1. GdGeKS₄ [P2₁]: ML-r2SCAN and r2SCAN+rVV10 ε_inf 4.60
2. Ag₂SSe₃Tl₂ [R3m]: ML-HSE estimated VBM–CBM gap 0.00 eV
3. Co5Ce4ZrO15 [C2/m], (11-4) surface: ML-r²SCAN surface energy 1.07 J m⁻²
4. amorphous Sr₀.₅₁Na₀.₄Al₀.₀₉O₀.₈₄: ML-r2SCAN+rVV10 (remark: a learned potential made the glass) formation energy relative to the pure elements -2.53 eV/atom